Surrogate-model predictions

silver(001) bonded to iridium oxide (110) (rutile structure) was studied in surrogate r²SCAN+rVV10 (remark: this method has passed no lab check, and failed one on pairs that react), where its ideal work of separation equals 1.82 J/m².
MgPd(100) on FeCo(110) was studied in surrogate r²SCAN+rVV10, where its ideal work of separation equals 3.05 J/m².
Pm-3n Mo3Ga(111) on Im-3m Nb(100) was studied in surrogate r²SCAN+rVV10, where its ideal work of separation equals 4.77 J/m².
Within surrogate r²SCAN+rVV10, Ta5B6(010) on V3Ge(110) is found to have an ideal work of separation of 6.16 J/m².
tantalum diboride (0001) on SrSn2As2(0001) was studied in surrogate r²SCAN+rVV10, where its ideal work of separation equals 1.89 J/m².
Within surrogate r²SCAN+rVV10, trigonal lanthanum oxide (0001) on orthorhombic perovskite barium titanate (100) is found to have an ideal work of separation of 1.58 J/m².
Within surrogate r²SCAN+rVV10, I4/mmm TaNi2(001) on Cmcm FeAl6(100) is found to have an ideal work of separation of 4.24 J/m².
SrMg2Bi2(0001) on sodium antimonide (0001) was studied in surrogate r²SCAN+rVV10, where its ideal work of separation equals 0.68 J/m².
Gd3GaO6(110) on germanium monosulfide (100) was studied in surrogate r²SCAN+rVV10, where its ideal work of separation equals 0.46 J/m².
Within surrogate r²SCAN+rVV10, zinc tungstate (010) on Li2PdO2(011) is found to have an ideal work of separation of 0.88 J/m².
Within surrogate r²SCAN+rVV10, KTbS2(10-14) on ditellurium pentoxide (001) is found to have an ideal work of separation of 0.56 J/m².
Within surrogate r²SCAN+rVV10, tantalum carbide (100) on copper germanium telluride (010) is found to have an ideal work of separation of 0.86 J/m².
Within surrogate r²SCAN+rVV10, scandium(III) sulfide (001) on silver molybdate (110) is found to have an ideal work of separation of 1.13 J/m².
Within surrogate r²SCAN+rVV10, P4/mbm Mo3B2(110) on Fm-3m ZrN(100) is found to have an ideal work of separation of 3.14 J/m².
Within surrogate r²SCAN+rVV10, β-Co(110) on Mo3B2(110) is found to have an ideal work of separation of 5.49 J/m².
Within surrogate r²SCAN+rVV10, Sr(001) on Ni2Si(100) (Co2Si structure) (remark: this method has passed no lab check, and failed one on pairs that react) is found to have an ideal work of separation of 2.11 J/m².
Within surrogate r²SCAN+rVV10, palladium monotelluride (10-10) on calcium zirconate (001) (remark: this method failed a lab check: work of separation) is found to have an ideal work of separation of 0.59 J/m².
Mn2Au(001) on osmium monosilicide (100) was studied in surrogate r²SCAN+rVV10 (remark: this method failed a lab check: work of separation), where its ideal work of separation equals 4.18 J/m².
copper gallium sulfide (101) on potassium peroxide (110) was studied in surrogate r²SCAN+rVV10, where its ideal work of separation equals 0.71 J/m².
Within surrogate r²SCAN+rVV10, Cmc21 MoP2(010) on Pnma ZrPtGe(100) is found to have an ideal work of separation of 3.19 J/m².
Within surrogate r²SCAN+rVV10, nickel diantimonide (010) on trinickel silicide (100) is found to have an ideal work of separation of 2.68 J/m².
VNi3(001) on t-HfO2(001) was studied in surrogate r²SCAN+rVV10 (remark: this method failed a lab check: work of separation), where its ideal work of separation equals 2.91 J/m².
Within surrogate r²SCAN+rVV10, SrMg(100) on potassium magnesium hydride (100) (remark: this method failed a lab check: work of separation) is found to have an ideal work of separation of 0.57 J/m².
β-Co(100) on tantalum nitride (11-20) [P-62m] was studied in surrogate r²SCAN+rVV10, where its ideal work of separation equals 3.06 J/m².
Within surrogate r²SCAN+rVV10, La2BiO2(103) on PtIn2(110) is found to have an ideal work of separation of 1.12 J/m².
Within surrogate r²SCAN+rVV10, beryllium(10-11) on LaPt2(111) is found to have an ideal work of separation of 2.91 J/m².
Within surrogate r²SCAN+rVV10, Pm-3m ScRh3(110) on Fddd BaAu2P4(001) (remark: this method failed a lab check: work of separation) is found to have an ideal work of separation of 3.74 J/m².
Fm-3m PbS(111) on P-421m AgYTe2(101) was studied in surrogate r²SCAN+rVV10, where its ideal work of separation equals 0.56 J/m².
palladium tetrafluoride (010) on rhodium trifluoride (01-12) was studied in surrogate r²SCAN+rVV10, where its ideal work of separation equals 1.51 J/m².
Within surrogate r²SCAN+rVV10, Fm-3m PtSn2(111) on Pbca PdS2(001) (remark: this method failed a lab check: work of separation) is found to have an ideal work of separation of 0.52 J/m².
lead sulfide (111) on hafnium disulfide (0001) was studied in surrogate r²SCAN+rVV10, where its ideal work of separation equals 0.24 J/m².
Within surrogate r²SCAN+rVV10, dititanium nitride (210) on α-W(100) is found to have an ideal work of separation of 5.05 J/m².